Estimates, from a fitted model

Columns: ML-estimated fundamental band gap [eV]; ML-estimated volume per atom [Å³]; ML-estimated formation energy [eV/atom]; ML-estimated bulk modulus B [GPa]
B1 Bi1 Ge1 O4 3.22 12.9 -1.91 78
RbGdSiSe4 2.84 29 -1.44 24.5
P1 Pd1 S3 2.02 22 -0.37 18.5
Ca5 F1 Mn2 Sb5 0.70 27 -1.20 42.6
P2 Te1 1.21 25 -0.05 27.2
Al1 Eu1 S3 1.79 21 -1.78 63
Ge1 O6 W2 1.03 10.8 -2.00 210
Si1 Te3 Tl2 0.85 33 -0.27 19.5
Bi1 Br8 I1 1.86 35 -0.37 10.6
C6 Cu5 Se6 2.17 18.1 0.28 34.0
Si0.026Ge0.8211Sn0.1449S0.008 0.51 24 0.02 68
Yb2ZrF2(SeO3)2 2.96 14.5 -2.80 73
BaY2Te3.8S0.2 1.57 34 -1.80 41.4
Cu7 N6 Na4 O24 2.65 12.0 -0.77 32.1
Cs2TeCl4.2I1.8 2.10 36 -1.28 13.5
SrMgSnS4 2.64 25 -1.40 39.6
Cl3 O4 P1 Sr3 6.23 18.7 -3.03 52
B0.92Br0.08N (space group F-43m) 5.16 10.1 -1.22 123
Pb0.89Se0.72Sn0.11Te0.28 0.13 30 -0.45 48.0
Ag3 Pt1 Te2 0.26 22 -0.17 66
Tl0.8In0.9Sn0.1Se2 1.74 28 -0.56 24.4
CeSeO 1.57 19.9 -2.92 93
Ti0.9Ge0.1S2 0.72 19.4 -1.35 48.5
Sn0.97Ge0.03Te 0.23 32 -0.30 37.8
Ni7O12Ba 0.49 10.3 -1.24 150
As8 Bi2 Hg3 S20 Tl4 1.66 25 -0.25 26.2
MnFe0.06Si1.94 0.66 12.3 -0.28 154
Ba0.53Mg0.47WO4 4.12 14.0 -2.72 76
Li6Ge0.6Si1.4O7 6.63 9.7 -2.60 80
YbSCl 2.94 25 -2.39 31.2
Co1 Ga1 In1 Te4 0.98 30 -0.35 33.7
Ga0.9Si0.1AgSe2 1.91 24 -0.50 53